Within ML-r2SCAN meta-GGA, Co2NiGaN [P4/mmm] is found to have an electron spin polarisation at ε_F of -35 %.